At the ML-r2SCAN with HSE06's shift level, melt-quenched amorphous Y0.66Zr0.2Hf0.12W0.02O1.69 (remark: a learned potential made the glass; this method failed a lab check) shows an estimated Tauc optical gap of 4.92 eV.